Estimates, from a fitted model

# ML-estimated bandgap [eV]; ML-estimated linear thermal expansion coefficient [10⁻⁶ K⁻¹]; ML-estimated Young's modulus [GPa]
In₄Co₂Cu₂Ge₃S₁₃: 1.62, 10.0, 62
BaSc3AgSe6: 1.42, 12.8, 74
Er₂RhS₄: 1.36, 9.8, 90
Ge₀.₂₅Sn₀.₇₅Bi₂Te₄ [R3̄m, rhombohedral]: 0.20, 18.9, 48
K₃TmMgCd₃Te₇: 1.91, 19.4, 30
Ti₄TeSe₅S₆: 0.71, 15.1, 59
BaCrSe₄: 1.03, 14.5, 31
HoS₀.₈Se₀.₂O₄F: 6.11, 11.0, 90
Hf₀.₂₇Ti₀.₇₃Se₂: 0.12, 15.8, 57
Na₆Si₂S₇: 3.69, 25.7, 33
Y₀.₈₅Ho₀.₁₅F₃: 10.04, 14.3, 130
Cs2AgBi0.82Sb0.18Br6: 2.14, 25.2, 23
Ba2SO [P4/nmm]: 3.50, 14.9, 67
Ga₆SbP₅: 1.81, 5.3, 120
Li4Ca2Zn(GeN3)2: 3.31, 12.2, 160
Hg₂Si₀.₀₄Ge₀.₉₆O₄: 2.88, 10.0, 56
K₂Mg₃S₄: 4.33, 19.4, 47
InAs₀.₄₃P₀.₅₇: 0.92, 4.9, 80
KTaGeS5 [P-1]: 1.77, 19.1, 39
La4S3O4: 2.79, 12.1, 100
Ta₆VSb₃O₂₅: 3.47, 1.0, 180
TmV₂ScO₈: 3.51, 5.3, 140
K3Si9N13: 5.01, 5.4, 270
BaIn4Se7: 2.08, 11.1, 43